Estimates, from a fitted model

Columns: ML-estimated Debye θ [K]; ML-estimated Young's modulus [GPa]; ML-estimated bulk modulus B [GPa]; ML-estimated highest Raman-active frequency [cm⁻¹]
CrAs3H18C5.95F0.05S6O6 | 248, 18, 11, 3035
LaPt0.8Si1.2 | 257, 100, 120, 376
OsB2Ge | 437, 300, 260, 713
tetragonal Bi1.8Pb0.2Ni (No. 139) | 161, 61, 59, 183
Pmmn YSCl | 246, 45, 29, 324
PrV | 182, 49, 53, 201
Sc3SnO2 | 441, 160, 120, 442
GaSi3 | 452, 130, 80, 456
TiRhSb | 332, 150, 140, 234
P4/mmm LaRhIn4Si2 | 256, 100, 90, 321
Mn0.1Cr0.9 | 569, 270, 160, 334
SrFe2Si2 | 384, 140, 80, 390
SrZn9Cu2P8 | 363, 120, 74, 353
B2In | 437, 170, 130, 918
triclinic Nd3Ta2O9 (No. 2) | 397, 180, 140, 813
Ho3P3Ir | 292, 140, 110, 343
NdGe3Rh | 297, 120, 100, 274
RbAgSn2 | 148, 28, 21, 192
KFe1.95Co0.05As2 | 230, 57, 41, 300
HfCd2 | 217, 110, 90, 169
Ce2Br5 | 161, 31, 25, 178
Yb2Fe6.8Co0.2 | 300, 130, 110, 297
Si3Mo3P2 | 597, 320, 200, 487
Li3Eu6InSi12 | 300, 90, 58, 465
LaCu0.1As2Pd1.9 | 255, 110, 100, 223
AlCr3BN | 626, 300, 190, 759
LuPt6Ge6 | 239, 130, 170, 263
Co2Os2O7 | 450, 210, 210, 702
Nb0.8MnSb0.25Se0.75 | 285, 130, 100, 297
YbPd2As2 | 226, 90, 100, 257
Ba6Mn4Cu2As6O11 | 283, 100, 77, 550
ZrCd | 261, 100, 90, 182